Estimates, from a fitted model

For each compound: ML-estimated ionization energy [electronvolts]; ML-estimated melting point T_m [K]; ML-estimated formation energy [eV per atom]; ML-estimated atomic volume [Å³]
ErCl2.55W0.45 | 4.72 1112 -1.97 25.1
BaZnSF | 4.88 1378 -2.47 20.5
BaCN2H5Cl3 | 7.31 585 -0.94 15.21
Ti0.82Zn1.18N2 | 5.49 1747 -0.90 11.47
Sb0.2Bi1.8S3 | 5.68 996 -0.31 25.0
NaLi2As | 3.37 1127 -0.71 18.28
La0.03Cu0.97SnO3 | 6.57 1705 -1.52 11.12
Na3S2Ag6F4 | 5.48 983 -1.25 16.72